InK<sub>5</sub>O<sub>4</sub> (space group C2/m), at T = 300 K / ML-r²SCAN / lattice thermal conductivity (c) 1.51 W/(m K)